Formula, Symmetry, Method, Minimum plasma energy ħω_p [eV]
CuAg2Zn3, P-62m, ML-r2SCAN, 7.32
Ru3O8, Pmma, ML-r2SCAN, 1.14
Bi3V5Ti9Sb4, P-6m2, ML-r2SCAN, 1.17
BiAgTi2Ta2N2, Pmc2_1, ML-r2SCAN, 1.74
PdGa13Zn12TiBa2, P2_1/m, ML-r2SCAN, 2.14
Np3Si6Ni8Pd2, P6_3/mmc, ML-r2SCAN, 1.60
AlPd2Tm2, Immm, ML-r2SCAN, 2.74
ZnCa8, I4/mmm, ML-r2SCAN, 3.12
IrMnLaP2, I-4m2, ML-r2SCAN, 2.13
Ru3Fe3Ni2, R3m, ML-r2SCAN, 2.59
Co6CuZr2, C2/m, ML-r2SCAN, 2.75
ZnIr2Mg3, P4/mmm, ML-r2SCAN, 5.41
Pd2IrNiSr2Se4, P-4m2, ML-r2SCAN, 1.20
Pd5Zr3, P4/mmm, ML-r2SCAN, 3.06
IrBa2Sb2, C2/m, ML-r2SCAN, 1.21
InAuLa, P-62m, ML-r2SCAN, 2.05
Ir9Ni3Ga4Al10Zr9, P-62m, ML-r2SCAN, 1.11
La31In6Ge3Ir17Pd3, P-6m2, ML-r2SCAN, 1.40
SnInMg2, Pmm2, ML-r2SCAN, 7.01
Rh4Y3La, R-3m, ML-r2SCAN, 4.02
HfTe3W8, R-3, ML-r2SCAN, 1.71
Ir2Rh3Nb3, Pmmm, ML-r2SCAN, 4.14
Sc3Ni12Ga, P4/mmm, ML-r2SCAN, 2.45
FeMn3O, Cmcm, ML-r2SCAN, 1.33
PtNi4Ti, P6/mmm, ML-r2SCAN, 2.88
WPd2Zn, P4/mmm, ML-r2SCAN, 5.33
La4NiAl, C2/m, ML-r2SCAN, 2.38
GaRh2CaSi, P-31m, ML-r2SCAN, 3.75
GaAuLa2P, P2_1/m, ML-r2SCAN+rVV10, 1.55
Hf4Ag3Zn, Pmm2, ML-r2SCAN, 2.31
Ga2RuSc5, Pbam, ML-r2SCAN, 1.87
Ta3HfC4, Cmmm, ML-r2SCAN, 6.54